Rough figures, taken from calculations and perturbed at random

Task: estimate the approximate r2SCAN result for the Nb_Ge-V_Ge pair [-3] in GeO2 (rutile).
Answer: migration barrier (along [0 0 1]) 4.19 eV